# ML estimates for possibly hypothetical materials (not calculations)

Compound	Space group	Method	Shear modulus μ [GPa]
Cs4Ra2NaNb5O17	P21/m	ML-r²SCAN	26.7